Machine-learning estimates for possibly hypothetical materials:

formula & functional & remark & result \\
\hline
CaGe0.5Zr0.5O3/NaSbO3 heterojunction, strained to NdGaO3 (001) & an ML model of a dielectric-dependent hybrid+SOC & this method failed a lab check & conduction-band edge of NaSbO3 above that of CaZr0.5Ge0.5O3 -3.6 eV \\
β-Ga2O3/β-Al1.25In0.5Ga0.25O3 on β-Al0.75Ga1.25O3(010) & an ML model of a dielectric-dependent hybrid+SOC & this method failed a lab check & conduction-band edge of β-Al1.25In0.5Ga0.25O3 above that of β-Ga2O3 0.3 eV \\
β-AlGa0.75In0.25O3/β-AlGaO3 heterojunction, strained to β-Ga2O3 (001) & an ML model of a dielectric-dependent hybrid+SOC & this method failed a lab check & conduction-band edge of β-AlGaO3 above that of β-AlIn0.25Ga0.75O3 0.4 eV \\
BiAlO3/Sr0.5Pb0.5Hf0.5Ge0.5O3 heterojunction, strained to Ba0.5Sr0.5TiO3 (001) & an ML model of a dielectric-dependent hybrid+SOC & this method failed a lab check & conduction-band edge of Sr0.5Pb0.5Hf0.5Ge0.5O3 above that of BiAlO3 1.7 eV \\
Ag0.5K0.5NbO3/KNb0.5Ta0.5O3 heterojunction, strained to SrTiO3 (001) & an ML model of a dielectric-dependent hybrid+SOC & this method failed a lab check & conduction-band edge of KTa0.5Nb0.5O3 above that of K0.5Ag0.5NbO3 0.2 eV \\
Sr0.5Ca0.5TiO3/Ba0.5Pb0.5ZrO3 on LaScO3(001) & an ML model of a dielectric-dependent hybrid+SOC & this method failed a lab check & conduction-band edge of Ba0.5Pb0.5ZrO3 above that of Sr0.5Ca0.5TiO3 1.0 eV \\
β-In0.25Al0.75GaO3/β-In0.5Al0.5GaO3 heterojunction, strained to β-AlGaO3 (010) & an ML model of a dielectric-dependent hybrid+SOC & this method failed a lab check & conduction-band edge of β-Al0.5In0.5GaO3 above that of β-Al0.75In0.25GaO3 -0.7 eV \\
β-Ga0.5Al1.5O3/β-Al1.25In0.25Ga0.5O3 heterojunction, strained to β-Al0.5In0.25Ga1.25O3 (−201) & an ML model of a dielectric-dependent hybrid+SOC & this method failed a lab check & conduction-band edge of β-Al1.25In0.25Ga0.5O3 above that of β-Al1.5Ga0.5O3 -0.4 eV \\
Ba0.5Pb0.5Zr0.5Ge0.5O3/PbTiO3 heterojunction, strained to Ba0.5Pb0.5TiO3 (001) & an ML model of a dielectric-dependent hybrid+SOC & this method failed a lab check & conduction-band edge of PbTiO3 above that of Ba0.5Pb0.5Zr0.5Ge0.5O3 -1.4 eV \\
β-Al0.25In0.25Ga1.5O3/β-Al1.5Ga0.5O3 on β-Ga2O3(001) & an ML model of a dielectric-dependent hybrid+SOC & this method failed a lab check & conduction-band edge of β-Al1.5Ga0.5O3 above that of β-Al0.25In0.25Ga1.5O3 1.2 eV \\
β-In0.5Al1.5O3/β-Ga0.75Al1.25O3 heterojunction, strained to β-Ga2O3 (010) & an ML model of a dielectric-dependent hybrid+SOC & this method failed a lab check & conduction-band edge of β-Al1.25Ga0.75O3 above that of β-Al1.5In0.5O3 0.5 eV \\
AgNb0.75Ta0.25O3/BiSc0.75Ga0.25O3 heterojunction, strained to KTa0.75Nb0.25O3 (001) & an ML model of a dielectric-dependent hybrid+SOC & this method failed a lab check & conduction-band edge of BiGa0.25Sc0.75O3 above that of AgTa0.25Nb0.75O3 1.2 eV \\
SrTiO3/Ba0.5Pb0.5SnO3 on SrHfO3(001) & an ML model of a dielectric-dependent hybrid+SOC & this method failed a lab check & conduction-band edge of Ba0.5Pb0.5SnO3 above that of SrTiO3 -0.5 eV \\
KSb0.5Nb0.5O3/Bi0.5Y0.5GaO3 heterojunction, strained to KNb0.25Sb0.75O3 (001) & an ML model of a dielectric-dependent hybrid+SOC & this method failed a lab check & conduction-band edge of Y0.5Bi0.5GaO3 above that of KNb0.5Sb0.5O3 0.8 eV \\
PbTiO3/La0.5Bi0.5Al0.25In0.75O3 heterojunction, strained to PrScO3 (001) & an ML model of a dielectric-dependent hybrid+SOC & this method failed a lab check & conduction-band edge of La0.5Bi0.5Al0.25In0.75O3 above that of PbTiO3 1.2 eV \\
KTaO3/Sr0.5Ba0.5ZrO3 heterojunction, strained to KTaO3 (001) & an ML model of a dielectric-dependent hybrid+SOC & this method failed a lab check & conduction-band edge of Ba0.5Sr0.5ZrO3 above that of KTaO3 1.6 eV \\
SrSnO3/YIn0.5Ga0.5O3 heterojunction, strained to Sr0.5Pb0.5HfO3 (001) & an ML model of a dielectric-dependent hybrid+SOC & this method failed a lab check & conduction-band edge of YGa0.5In0.5O3 above that of SrSnO3 1.4 eV \\
β-LaScO3/β-Ga2O3 heterojunction, strained to β-Al0.75Ga1.25O3 (−201) & an ML model of a dielectric-dependent hybrid+SOC & this method failed a lab check & conduction-band edge of β-Ga2O3 above that of β-LaScO3 -1.6 eV \\
Pb0.5Sr0.5SnO3/Pb0.5Sr0.5ZrO3 heterojunction, strained to SrZrO3 (001) & an ML model of a dielectric-dependent hybrid+SOC & this method failed a lab check & conduction-band edge of Sr0.5Pb0.5ZrO3 above that of Sr0.5Pb0.5SnO3 1.6 eV \\
β-Al0.25In0.25Ga1.5O3/β-Ga0.5Al1.5O3 heterojunction, strained to β-AlIn0.5Ga0.5O3 (010) & an ML model of a dielectric-dependent hybrid+SOC & this method failed a lab check & conduction-band edge of β-Al1.5Ga0.5O3 above that of β-Al0.25In0.25Ga1.5O3 1.4 eV \\
Sr0.5Pb0.5Zr0.25Hf0.75O3/LaScO3 on PrScO3(001) & an ML model of a dielectric-dependent hybrid+SOC & this method failed a lab check & conduction-band edge of LaScO3 above that of Sr0.5Pb0.5Zr0.25Hf0.75O3 1.3 eV \\
PbHfO3/BaTiO3 on BaSnO3(001) & an ML model of a dielectric-dependent hybrid+SOC & this method failed a lab check & conduction-band edge of BaTiO3 above that of PbHfO3 -0.8 eV \\
BaZrO3/Sr0.5Ba0.5ZrO3 heterojunction, strained to LaLuO3 (001) & an ML model of a dielectric-dependent hybrid+SOC & this method failed a lab check & conduction-band edge of Ba0.5Sr0.5ZrO3 above that of BaZrO3 0.2 eV \\
PbZrO3/Na0.5K0.5NbO3 heterojunction, strained to CaGeO3 (001) & an ML model of a dielectric-dependent hybrid+SOC & this method failed a lab check & conduction-band edge of K0.5Na0.5NbO3 above that of PbZrO3 -1.0 eV \\